Source of all values: a machine-learned model estimating the named method's output, not calculations or measurements. Some random noise has been added.

The short answer is that the surrogate HSE06 hybrid DFT complex binding energy (positive means attraction) for neutral pair from neutral constituents for a Bi–Si defect pair (Bi_O–Si_O) in ZnO is about 2.02 eV.
Modelling the defect in diamond-cubic germanium made by adding the tungsten interstitial to a vacant site bordered by two Bi in substitutional positions with surrogate HSE06 hybrid DFT, one finds that the capture energy (drop in energy on adding one neutral interstitial to the neutral cluster) is 2.08 eV.
The surrogate r2SCAN meta-GGA value of the solute segregation energy (energy with the dopant at its preferred interface site less that with it in the semiconductor) for an extra platinum atom between lattice sites at the interface of TiGe2 (C54) on SiGe (100) (remark: an idealized interface) is -2.4 eV.
Applied to an interstitial platinum atom located at the Ge (111)/Y3Si5 (AlB2 type with ordered vacancies) boundary (remark: an idealized interface), surrogate r2SCAN meta-GGA gives the interfacial dopant segregation energy as about -4.4 eV.
